Estimates from a network trained on simulations for materials that may not exist (not simulated directly)

BaRaPd2F8 [Cc], at 300 K by ML-r²SCAN → 50% thermal conductivity accumulation frequency 29.4 cm-1
Al2Sb2Pd2S9O3 [P4mm], at 300 kelvin by ML-r²SCAN+U → 50% thermal conductivity accumulation frequency 50.2 cm-1
CaZr(BO3)2 [R-3], at 300 kelvin by ML-r²SCAN → 50% thermal conductivity accumulation frequency 81.9 cm-1
Sr2MgSn6Te10 [C2/c], at 300 kelvin by ML-r²SCAN+rVV10 → 50% thermal conductivity accumulation frequency 30.4 cm-1
Y2AlN3 [C2/c], at 300 kelvin by ML-r²SCAN → 50% thermal conductivity accumulation frequency 63.6 cm-1
KLiMnZn3GeO8 [Ccc2], at 300 kelvin by ML-r²SCAN+U → 50% thermal conductivity accumulation frequency 48.7 cm-1
Ba4Sr2Ti3Sn3O18 [Pcca], at 300 kelvin by ML-r²SCAN → 50% thermal conductivity accumulation frequency 65.7 cm-1
Sr2Zn2As3 [C2/m], at 300 K by ML-r²SCAN → 50% thermal conductivity accumulation frequency 42.8 cm-1
Sc2CrPtO6 [C2/c], at 300 K by ML-r²SCAN+U → 50% thermal conductivity accumulation frequency 63.7 cm-1
InPbS3 [C2/m], at 300 K by ML-r²SCAN+rVV10 → 50% thermal conductivity accumulation frequency 37.5 cm-1
BaCu2SiTe4 [I222], at 300 kelvin by ML-r²SCAN+rVV10 → 50% thermal conductivity accumulation frequency 27.1 cm-1
Mo2Se5 [Pmmn], at 300 kelvin by ML-r²SCAN+U+rVV10 → 50% thermal conductivity accumulation frequency 49.2 cm-1
MgZnS2 [Pmc21], at 300 kelvin by ML-r²SCAN → 50% thermal conductivity accumulation frequency 51.0 cm-1
Ca3O4 [Pbam], at 300 kelvin by ML-r²SCAN → 50% thermal conductivity accumulation frequency 107 cm-1
MgFeSiO4 [R3], at 300 K by ML-r²SCAN+U → 50% thermal conductivity accumulation frequency 79.8 cm-1
KAcS2 [P63/mmc], at 300 kelvin by ML-r²SCAN+rVV10 → 50% thermal conductivity accumulation frequency 45.4 cm-1
CaAl2O4 [Fd-3m], at 300 K by ML-r²SCAN → 50% thermal conductivity accumulation frequency 100 cm-1
SrLaPtP [F-43m], at 300 kelvin by ML-r²SCAN+rVV10 → 50% thermal conductivity accumulation frequency 51.3 cm-1
Li2Cd2S3 [R-3m], at 300 K by ML-r²SCAN+rVV10 → 50% thermal conductivity accumulation frequency 46.1 cm-1
K3RbLi2Al2O6 [P-1], at 300 kelvin by ML-r²SCAN → 50% thermal conductivity accumulation frequency 58.9 cm-1
M'-type YbTaO4, at 300 kelvin by ML-r²SCAN → 50% thermal conductivity accumulation frequency 64.9 cm-1
NaGaO2 [R-3m], at 300 kelvin by ML-r²SCAN+U → 50% thermal conductivity accumulation frequency 120 cm-1
Ge2TeSe2 [C2/c], at 300 kelvin by ML-r²SCAN+rVV10 → 50% thermal conductivity accumulation frequency 25.6 cm-1
CdZn4Se4O [Imm2], at 300 kelvin by ML-r²SCAN → 50% thermal conductivity accumulation frequency 36.0 cm-1
Mg5SeS4 [I-4m2], at 300 kelvin by ML-r²SCAN → 50% thermal conductivity accumulation frequency 74.6 cm-1
Sr2YGaS5 [Cmc21], at 300 kelvin by ML-r²SCAN → 50% thermal conductivity accumulation frequency 49.0 cm-1
Sr4FeRuO8 [Cmmm], at 300 K by ML-r²SCAN+U → 50% thermal conductivity accumulation frequency 62.6 cm-1
MgS2O5 [Pbcn], at 300 kelvin by ML-r²SCAN → 50% thermal conductivity accumulation frequency 64.1 cm-1
AgCuHgTeS4 [I-4], at 300 kelvin by ML-r²SCAN → 50% thermal conductivity accumulation frequency 20.6 cm-1
SrZn(TiO3)2 [R-3], at 300 K by ML-r²SCAN → 50% thermal conductivity accumulation frequency 62.1 cm-1
Sc3NiInSe7 [P63], at 300 kelvin by ML-r²SCAN → 50% thermal conductivity accumulation frequency 32.9 cm-1
NiGe(BiO3)2 [R-3], at 300 kelvin by ML-r²SCAN+U → 50% thermal conductivity accumulation frequency 48.4 cm-1